At the ML-HSE06 level, the H_{i} defect in WCaTeO5F2 [#14] (remark: further charges may be stable) shows a transition level ε(+1/0) measured from the VBM of 3.4 eV. According to ML-HSE06, the Np_{Na} defect in PuNpNa2S4 [#10] (remark: further charges may be stable) has a transition level ε(+1/0) measured from the VBM of 1.4 eV. According to ML-HSE06, the I_{O} defect in SrN2O6 [#205] (remark: further charges may be stable) has a transition level ε(+1/0) measured from the VBM of 2.7 eV. According to ML-HSE06, the Al_{i} defect in AlTlS2 [#111] (remark: further charges may be stable) has a transition level ε(+1/0) measured from the VBM of 2.0 eV. According to ML-HSE06, the Sn_{Ga} defect in Ga2BaSi2O8 [#15] (remark: further charges may be stable) has a transition level ε(+1/0) measured from the VBM of 4.3 eV. At the ML-r2SCAN+rVV10 with HSE06 band edges level, I on Te's site in InSiTe3 [C2/m] (remark: further charges may be stable) shows a transition level ε(+1/0) measured from the VBM of 1.0 eV. According to ML-r2SCAN with HSE06 band edges, the V_{O} defect in ordered Ga1.5Al0.5O3 [#36] (remark: further charges may be stable) has a transition level ε(+1/0) measured from the VBM of 3.3 eV. At the ML-HSE06 level, the F_{Te} defect in MoTe2 [#194] (remark: further charges may be stable) shows a transition level ε(+1/0) measured from the VBM of 0.6 eV.